Calculated results with some random noise added

Formula, Space group, System, Theory, Remark, Result
hexagonal GaN, -, nearest-neighbor As_N–Be_Ga pair, approximate hybrid DFT (HSE06), As_N–Be_Ga can rearrange into a lower defect, binding energy of the complex for As_N (q = 0) + Be_Ga (q = 0) → (As_N-Be_Ga) (q = 0) (positive means attraction) 2.13 eV
HfO2, Pca21, F on O's site next to a vacancy of O, approximate hybrid DFT (HSE06), -, binding energy of the complex for F_O (q = +1) + V_O (q = +2) → (F_O-V_O) (q = +3) (positive means attraction) 0.06 eV